Estimates, from a fitted model

Columns: ML-estimated C_44 [gigapascals]; ML-estimated formation enthalpy [eV atom⁻¹]
Ce2Fe2O7 70 -2.8
Re5PB2 161 -0.29
CrCoIr 197 -0.07
Co2Si4C3 105 -0.14
P0.05Mg0.95 20.5 -0.08
Ta2.18Mn0.82 74 -0.07
Mo0.97W0.03NbV 46.3 -0.09
V0.79Mn0.21 56 -0.11
Mg0.96Rb0.04Te 11.5 -1.1
F3OTe 13.2 -1.8
MoPV 147 -0.70
CaMg 23.3 -0.11
YErV2O8 47.8 -3.2
Ta0.2V0.8 42.0 -0.08
Mn0.85Pt0.15GaCu2 77 -0.17
Sr3Al4As6 32.0 -1.0